Co(0001) [P6_3/mmc]/InF3(11-20) [R-3c] interface, lattice match 3 by ML-r2SCAN+rVV10 => interfacial dipole energy -1.75 eV
BaMg2Bi2(0001) [P-3m1]/Y3TaO7(110) [C222_1] interface by ML-r2SCAN+rVV10 => interfacial dipole energy 0.73 eV
Cu2HgSiTe4(001) [I-42m]/BaSnO3(110) [Pm-3m] interface by ML-r2SCAN+rVV10 => interfacial dipole energy -0.15 eV
Pnma LaInO3(001) on I4/mmm BaO2(001) by ML-r2SCAN+rVV10 => interfacial dipole energy 0.58 eV
InGaO3(11-20) [P6_3/mmc]/SrS2(100) [I4/mcm] interface by ML-r2SCAN+rVV10 => interfacial dipole energy -0.45 eV
P4/nmm LaOF(100) on Pa-3 PtP2(110) by ML-r2SCAN+rVV10 => interfacial dipole energy -2.35 eV
P63/mmc Nd(0001) on Cmce Ba5Sb4(100) by ML-r2SCAN+rVV10 => interfacial dipole energy -0.49 eV
Pb2O3(100) [P2_1/c]/MoSe2(0001) [P6_3/mmc] interface by ML-r2SCAN+rVV10 => interfacial dipole energy 0.00 eV